tetragonal La₄Sn₂SbAs (I4̄2m, no. 121); ML-r2SCAN+rVV10; intensity reflection coefficient at 633 nm: 38 %
tetragonal VW₂B₂ (P4/mbm, no. 127); ML-r²SCAN; intensity reflection coefficient at 633 nm: 57 %
rhombohedral LiTaIr₄Pt₂N₁₂ (R3, no. 146); ML-r²SCAN; intensity reflection coefficient at 633 nm: 39 %
hexagonal HfTiSbAs (P6₃mc, no. 186); ML-r²SCAN; intensity reflection coefficient at 633 nm: 46 %
orthorhombic LaAg₂Si₂ (Pmma, no. 51); ML-r²SCAN; intensity reflection coefficient at 633 nm: 47 %
orthorhombic YNi₆Sc₅ (Cmmm, no. 65); ML-r²SCAN; intensity reflection coefficient at 633 nm: 40 %
tetragonal La₂MgIr₅B₂ (P4/mbm, no. 127); ML-r²SCAN; intensity reflection coefficient at 633 nm: 51 %
Y2NiPdZn (P4/mmm); ML-r²SCAN; intensity reflection coefficient at 633 nm: 57 %
cubic GaIrAuBi (F4̄3m, no. 216); ML-r²SCAN; intensity reflection coefficient at 633 nm: 59 %
orthorhombic CaLa₃In₂ (Pmc2₁, no. 26); ML-r²SCAN; intensity reflection coefficient at 633 nm: 58 %
monoclinic ZnCuSb₄ (P2₁/c, no. 14); ML-r2SCAN+rVV10; intensity reflection coefficient at 633 nm: 62 %
monoclinic Zr₁₄Ti₃GaMoPN₁₅ (Pm, no. 6); ML-r²SCAN; intensity reflection coefficient at 633 nm: 60 %
orthorhombic Y₈Au₂Al (Imm2, no. 44); ML-r²SCAN; intensity reflection coefficient at 633 nm: 55 %
tetragonal Mg₆Mn₂V₁₂In₃W₁₃ (P4/m, no. 83); ML-r²SCAN; intensity reflection coefficient at 633 nm: 57 %
cubic V₆WIn (Pm3̄, no. 200); ML-r²SCAN; intensity reflection coefficient at 633 nm: 63 %
monoclinic Ga₆O₅ (C2/m, no. 12); ML-r²SCAN; intensity reflection coefficient at 633 nm: 55 %
orthorhombic YSc₂In₂Cu₅ (Ibca, no. 73); ML-r²SCAN; intensity reflection coefficient at 633 nm: 53 %
tetragonal RhIrPd₂ (P4mm, no. 99); ML-r²SCAN; intensity reflection coefficient at 633 nm: 79 %
cubic Ca₄EuAl₂Zn₁₁Ru₄ (F4̄3m, no. 216); ML-r²SCAN; intensity reflection coefficient at 633 nm: 56 %
hexagonal BaLaPt₂ (P6̄m2, no. 187); ML-r²SCAN; intensity reflection coefficient at 633 nm: 36 %
tetragonal Sc₂Ta₁₄VSi₂Au₂ (I4/mmm, no. 139); ML-r²SCAN; intensity reflection coefficient at 633 nm: 58 %
tetragonal Y₇HfCoGe₈Ir₅ (I4mm, no. 107); ML-r²SCAN; intensity reflection coefficient at 633 nm: 47 %
cubic CaY₄Sc₃Pt₈ (Fm3̄m, no. 225); ML-r²SCAN; intensity reflection coefficient at 633 nm: 63 %
tetragonal Pd₁₂GaIn₃ (P4/mmm, no. 123); ML-r²SCAN; intensity reflection coefficient at 633 nm: 65 %
orthorhombic Zn₆Rh₅In (Immm, no. 71); ML-r²SCAN; intensity reflection coefficient at 633 nm: 59 %
Sc8TiSb6Ru (Immm); ML-r²SCAN; intensity reflection coefficient at 633 nm: 44 %
tetragonal BaScMg₆ (P4/mmm, no. 123); ML-r²SCAN; intensity reflection coefficient at 633 nm: 62 %
tetragonal Pt₅SbGa (P4/mmm, no. 123); ML-r²SCAN; intensity reflection coefficient at 633 nm: 65 %
Mg8Ge3Pt8Rh (P4/mmm); ML-r²SCAN; intensity reflection coefficient at 633 nm: 63 %
tetragonal Ca₂TiMnSi₂ (P4̄m2, no. 115); ML-r²SCAN; intensity reflection coefficient at 633 nm: 45 %
tetragonal Zr₄Sc₂N (I4₁/amd, no. 141); ML-r²SCAN; intensity reflection coefficient at 633 nm: 55 %
orthorhombic Mo₂RhPt₃ (Pmm2, no. 25); ML-r²SCAN; intensity reflection coefficient at 633 nm: 63 %